Machine-learning estimates for materials that may not exist (not first-principles results).

InSrN in P4_2/mmc was studied in ML-r2SCAN, where its imaginary part of the interband dielectric function at 1.5 eV equals 5.70.
Within ML-r2SCAN, YGaLa6 in Pm-3 is found to have a bulk modulus B of 30 GPa.